Estimates, from a fitted model

# ML-estimated elastic modulus [GPa]; ML-estimated coefficient of linear thermal expansion [10⁻⁶/K]; ML-estimated thermal conductivity [W/(m K)]; ML-estimated Debye characteristic temperature [kelvins]
Sr(HO)2 | 48.4, 14, 8.1, 340
Tb(LiO)₃ | 159, 16, 3.38, 570
Mn₁.₉Ti₀.₁AlB₂ | 250, 12, 14.3, 660
Mo₄.₉₅Y₀.₀₅Al₂₂ | 232, 12, 24.3, 590
Ti₀.₆₆Ta₀.₃₃V₀.₀₀₉₄CRu₀.₀₀₀₆ | 506, 7.6, 28.2, 730
Sr₂LuTaO₆ | 206, 7.8, 2.91, 420
Cu₁₁Si₃Ge₈ | 133, 15, 44.8, 340
Na₂Tl₂Si₂Bi₂O₁₁ | 99, 11, 1.47, 320